Estimates, from a fitted model

# ML-estimated c-axis lattice constant [Å]; ML-estimated bulk modulus [GPa]; ML-estimated Debye temperature [K]; ML-estimated elastic modulus [GPa]; ML-estimated Hill shear modulus [GPa]
K0.992Lu1.096Gd0.024Fe0.006S2 (R-3m) 27.52 51 280 78 32.0
Sb1.7Cr0.3Te3 (R-3m) 30.98 37.4 168 48.9 19.2
Ba4Cl6S (P63mc) 7.77 31.5 204 38.5 15.0
Hg3Ga2O6 (R-3c) 15.27 93 219 82 30.0
Cs2PtC6O6 (P-31m) 8.07 23.2 201 27.0 10.7
Er10RhAl3 (P63/mmc) 8.37 60 223 83 32.1
SrYMn2O5 (P4/nmm) 7.64 129 451 172 69
Cd3Ni3As2P (P-62m) 4.973 108 250 106 39.1
K0.874Rb0.076Tl2S2 (I4/mmm) 12.79 21.3 135 23.3 9.1
La0.1Cs2PdC1.9 (P-3m1) 5.70 28.5 159 31.5 11.8
LiAl0.06Co0.94O2 (R-3m) 15.56 161 640 228 92
ZrNiMo (P63/mmc) 7.33 180 336 171 60
RuBr2.7Cl0.3 (P63/mcm) 9.93 17.6 145 24.7 9.3
LiAgSe (P4/nmm) 5.05 49.1 233 53 20.6
EuKSeF (P4/nmm) 12.62 37.8 229 54 21.2
PrAu3Si (P4/nmm) 6.53 110 205 98 35.2
Ba3W0.25Mo0.75NbO8.5 (R-3m) 20.86 78 332 110 42.3
Cd3As1.8P0.2 (P42/nmc) 12.61 57 190 55 21.2
Ru0.91Rh0.09 (P63/mmc) 5.36 311 525 471 186
Pr26In9Pt8 (P4/mbm) 5.96 56 176 64 23.7
NaCSeO3Cl3 (R-3) 14.54 11.2 190 15.3 6.2
KAg7S4 (P4/n) 6.50 48.3 173 36.4 13.8
LiCdPS4 (I-4) 9.45 32.5 261 39.9 15.5
Sm0.2Y0.8 (R-3m) 16.87 39.8 204 55 22.0